Take the ML-estimated hardness of YGeO to be 505 HV.

Regarding ScFeMnB2, its ML-estimated indentation hardness is 5.7 GPa.

<!-- La1.37Ho1.63NbSe7 ML-estimated hardness: 3.6 GPa -->

Example 2.3. La2VIr2 has an ML-estimated Knoop hardness of 2.72 gigapascals.

The room-temperature ML-estimated Vickers hardness of ErSi2 is 12.4 gigapascals.